This document contains no calculations or measurements, only machine-learned estimates of what each named method would give. Some random noise has been added.

Estimated r2SCAN+rVV10 puts the work of separation for Pd(111) bonded to tungsten carbide-type MoC(10-10) with 11.0 atoms/nm² of O in between (remark: this method has passed no lab check, and failed one on pairs that react) at about 1.2 J/m2.
For one Ni atom in an interstitial position at the plane of contact between Cu and Si(001) (remark: an idealized interface), the bulk-to-interface transfer energy (dopant energy at the best interface site minus that in the semiconductor) at the estimated r2SCAN level of theory is -1.55 eV.
The table lists the estimated HSE06 pair binding strength (energy by which the neutral pair lies below its separate neutral constituents) for the nearest-neighbour pair of the Ru-on-C substitution and the Zr_i defect in diamond as 4.1 eV.
Note that the estimated HSE06 binding energy (separated minus paired, all defects neutral) for the vanadium interstitial and a single Nb interstitial on neighbouring sites in wurtzite ZnO is 1.2 eV.
The entry for one Si atom in place of a host Zn atom and P substituting for O on neighbouring sites in crystalline InGaZnO4, with Ga and Zn ordered in rows records the estimated HSE06 pair dissociation energy (energy needed to split the neutral pair into isolated neutral defects) as about 1.9 eV.
This section concerns rutile-type SiO2(110) covered first with Ti at 0.71 monolayer coverage and then with Bi(0001) (remark: not checked against measurements), whose relaxed interfacial work of separation in estimated r2SCAN is 0.5 J/m².
Modelling the V_Zn defect in ZnS after capturing the Co_i defect (remark: all defects neutral) with estimated HSE06, one finds that the pairwise binding energy is about 5.6 eV.
Method: estimated r2SCAN+rVV10; property: work of separation after relaxation; structure: Cu(001) bonded to α-MoB-type MoB(112) with 5.2 F atoms per square nanometre in between (remark: this method has passed no lab check, and failed one on pairs that react); value: 1.67 J/m2.
With the estimated HSE06 functional, the interstitial binding energy (relative to the existing neutral cluster and a distant neutral interstitial, positive if bound) for the Cr interstitial held at a dopant-vacancy complex of composition Ga2V in Si (Fd-3m) works out to 2.2 eV.
The estimated r2SCAN number for the relaxed interfacial work of separation of Cr(110) deposited over a sheet density of 6.1e14 H atoms per cm² on VSi-ended A15-type V3Si(001) (remark: not checked against measurements) is 3.9 J/m2.
What does estimated HSE06 give for the pair binding strength (energy by which the neutral pair lies below its separate neutral constituents) of GaSb with the Ti_i defect sitting right next to a single Ru interstitial? 2.0 eV.
Within estimated HSE06, the pair dissociation energy (energy needed to split the neutral pair into isolated neutral defects) for a complex of the Ru-on-Al substitution and an empty N lattice site at nearest-neighbour separation in AlN (P63mc) comes to 1.9 eV.
Q: What is the estimated HSE06 interstitial binding energy (relative to the existing neutral cluster and a distant neutral interstitial, positive if bound) for a vacancy decorated with four Sb on adjacent substitutional sites in Si after capturing one S atom in an interstitial position? A: 0.2 eV.
